Output of a DFT surrogate for known or invented materials (not first-principles results).

We ran ML-DFT (r2SCAN) on ErRu2Si2 (I4/mmm) and found that its Re(ε) at 633 nm is 4.0.
When Nb3Mo4Cr (P4/mmm) is calculated with ML-DFT (r2SCAN), the Re(ε) at 633 nm is -3.3.
We ran ML-DFT (r2SCAN) on CaNi₂Si₂ (I4/mmm, tetragonal) and found that its Re(ε) at 633 nm is -4.7.
When Sr₆La₂YSnN₃ (Cmcm, orthorhombic) is calculated with ML-r²SCAN+rVV10, the Re(ε) at 633 nm is 4.1.
We ran ML-DFT (r2SCAN) on SrPdAu₄Ge (P3, trigonal) and found that its Re(ε) at 633 nm is -5.1.
When La2AuSi4Al3 (P-4m2) is calculated with ML-DFT (r2SCAN), the Re(ε) at 633 nm is -2.4.
When Y4ScAg2 (R-3m) is calculated with ML-DFT (r2SCAN), the Re(ε) at 633 nm is -3.2.
When Sc₅Ni₄Ag (P4/mmm, tetragonal) is calculated with ML-DFT (r2SCAN), the Re(ε) at 633 nm is -1.1.
When Mn₂InGa₂ (C2/m, monoclinic) is calculated with ML-DFT (r2SCAN), the Re(ε) at 633 nm is -0.5.
We ran ML-DFT (r2SCAN) on Ba₆ErAs₁₂Pt₁₁W₃ (Pmm2, orthorhombic) and found that its Re(ε) at 633 nm is 6.3.
When Au₆MnCu (I4/mmm, tetragonal) is calculated with ML-DFT (r2SCAN), the Re(ε) at 633 nm is -9.3.
When La₅NiPtRh (Pbam, orthorhombic) is calculated with ML-DFT (r2SCAN), the Re(ε) at 633 nm is -5.1.
When La₆GeTe₅ (C2/m, monoclinic) is calculated with ML-DFT (r2SCAN), the Re(ε) at 633 nm is 4.6.
When GaAg₄Br₆ (Amm2, orthorhombic) is calculated with ML-r²SCAN+rVV10, the Re(ε) at 633 nm is 3.0.
We ran ML-DFT (r2SCAN) on Sc3Ni2Ga3 (Cmcm) and found that its Re(ε) at 633 nm is -2.8.
We ran ML-DFT (r2SCAN) on Zn2Sr (I4/mmm) and found that its Re(ε) at 633 nm is -10.8.